A fitted model's guesses (not calculations)

With ML-r²SCAN, we obtain for rhombohedral Na2Pb(OH)6 (R-3, #148) a vibrational free energy at 298 K of 133 meV/atom.
With ML-r²SCAN, we obtain for monoclinic NaYbMgWO6 (P21, #4) a vibrational free energy at 298 K of 39 meV/atom.